crystal; theory; remark; ΦBn [eV]
YGe on ZnSe(001); ML-r²SCAN with HSE06 band edges; this method failed a lab check; 0.6
PdGa5 on Si(110); ML-r²SCAN with HSE06 band edges; this method failed a lab check; 0.7
Hf3Rh5 on a germanium(110) substrate; ML-r²SCAN with HSE06 band edges; this method failed a lab check; 0.6
vanadium dihydride on a silicon(111) substrate; ML-r²SCAN with HSE06 band edges; this method failed a lab check; 0.4
RhPb2 on a c-BN(001) substrate; ML-r²SCAN with HSE06 band edges; this method failed a lab check; 3.1
RhSn on an AlGaN2(0001) substrate; ML-r²SCAN with HSE06 band edges; this method failed a lab check; 1.6
Hf5Ga3 on diamond(001); ML-r²SCAN with HSE06 band edges; this method failed a lab check; 4.0
Ta3B4 on an InAlAs2(001) substrate; ML-r²SCAN with HSE06 band edges; this method failed a lab check; 0.6
Sc3RuC4 on a CdZnTe2(001) substrate; ML-r²SCAN with HSE06 band edges; this method failed a lab check; 0.4
Nb3In on an AlGaN2(0001) substrate; ML-r²SCAN with HSE06 band edges; this method failed a lab check; 1.2
CoGa on a zinc telluride (110) substrate; ML-r²SCAN with HSE06 band edges; this method failed a lab check; 1.1
scandium arsenide on a zinc oxide (000-1) substrate; ML-r²SCAN with HSE06 band edges; this method failed a lab check; 0.2
TiB on AlAs(110); ML-r²SCAN with HSE06 band edges; this method failed a lab check; 0.7
chromium aluminum carbide on a germanium(001) substrate; ML-r²SCAN with HSE06 band edges; this method failed a lab check; 0.5
ScIr2 on an indium phosphide (110) substrate; ML-r²SCAN with HSE06 band edges; this method failed a lab check; 0.2
TaRh3 on a β-Ga2O3(001) substrate; ML-r²SCAN with HSE06 band edges; this method failed a lab check; 0.5
Nb3Ga on a 4H-SiC(0001) substrate; ML-r²SCAN with HSE06 band edges; this method failed a lab check; 0.9
ScPd2Ga on a SiGe(110) substrate; ML-r²SCAN with HSE06 band edges; this method failed a lab check; 0.6
strontium monogermanide on a gallium nitride (0001) substrate; ML-r²SCAN with HSE06 band edges; this method failed a lab check; 0.4
rhodium dioxide on a F-terminated diamond(110) substrate; ML-r²SCAN with HSE06 band edges; this method failed a lab check; 2.3
VIr on a zinc selenide (110) substrate; ML-r²SCAN with HSE06 band edges; this method failed a lab check; 0.8
Ni2In3 on a H-terminated diamond(001) substrate; ML-r²SCAN with HSE06 band edges; this method failed a lab check; 4.9
ScNiSi on an α-Ga2O3(0001) substrate; ML-r²SCAN with HSE06 band edges; this method failed a lab check; 0.1
Hf5Si3 on a boron arsenide (001) substrate; ML-r²SCAN with HSE06 band edges; this method failed a lab check; 1.1
VIr3 on a diamond(001) substrate; ML-r²SCAN with HSE06 band edges; this method failed a lab check; 4.3
Mg2Au on an AlGaAs2(001) substrate; ML-r²SCAN with HSE06 band edges; this method failed a lab check; 0.9
zirconium monosilicide on a zinc selenide (001) substrate; ML-r²SCAN with HSE06 band edges; this method failed a lab check; 0.9
Nb3Ir on a gallium nitride (0001) substrate; ML-r²SCAN with HSE06 band edges; this method failed a lab check; 0.7
cobalt on a zinc oxide (0001) substrate; ML-r²SCAN with HSE06 band edges; this method failed a lab check; 0.5
MoIr3 on an indium arsenide (001) substrate; ML-r²SCAN with HSE06 band edges; this method failed a lab check; -0.3
Ti2N on AlGaN2(0001); ML-r²SCAN with HSE06 band edges; this method failed a lab check; 1.2
titanium diboride on a SiGe(001) substrate; ML-r²SCAN with HSE06 band edges; this method failed a lab check; 0.6